Calculated results with some random noise added

- wurtzite GaN, defect pair of substitutional C on the Ga site and substitutional Si on the Ga site (C<sub>Ga</sub>–Si<sub>Ga</sub>): approximate HSE binding energy (positive if they attract) (C_Ga(+1) + Si_Ga(+1) + e⁻ → C_Ga–Si_Ga(+1)) 0.63 eV
- monoclinic HfO<sub>2</sub> (No. 14), defect pair of substitutional Mg on the Hf site and substitutional Ti on the Hf site (Mg<sub>Hf</sub>–Ti<sub>Hf</sub>): approximate HSE (remark: Mg_Hf–Ti_Hf(-4) may not be converged) binding energy (positive if they attract) (Mg_Hf(-2) + Ti_Hf(-2) → Mg_Hf–Ti_Hf(-4)) -0.44 eV
- quartz (SiO<sub>2</sub>) (No. 154), defect pair of substitutional Hf on the Si site and an O vacancy defect (Hf<sub>Si</sub>–Vac<sub>O</sub>): approximate HSE transition level above valence band (0/-1) 7.37 eV
- cuprite Cu<sub>2</sub>O (No. 224), migration of the H interstitial, singly positive: approximate r²SCAN migration barrier (in all three dimensions) 0.87 eV
- 4H-SiC (No. 186), defect pair of substitutional Be on the Si site and substitutional S on the C site (Be<sub>Si</sub>–S<sub>C</sub>): approximate HSE transition level above valence band (+1/0) -0.13 eV
- C54 TiSi<sub>2</sub> (No. 70), Ga–vacancy pair moving on the Ti sublattice: approximate r²SCAN migration barrier (along [1 0 -1]) 3.6 eV
- corundum (Al<sub>2</sub>O<sub>3</sub>), defect pair of substitutional Mg on the Al site and substitutional Y on the Al site (Mg<sub>Al</sub>–Y<sub>Al</sub>): approximate HSE binding energy (positive if they attract) (Fermi level at mid-gap) -0.06 eV
- diamond-cubic Ge (No. 227), N–vacancy pair moving on the Ge sublattice, doubly negative, unpaired electrons: 1: approximate r²SCAN (remark: The search reached its limit of time before it had tried every likely hop, so a lower path is likelier than usual; r2SCAN's barrier changed by +0.30 eV from the smaller supercell to the larger, so it may not be converged in the cell's size; At the lowest form or the saddle a carrier is only weakly bound, and spreads over much of the supercell) migration barrier (in all three dimensions) 2 eV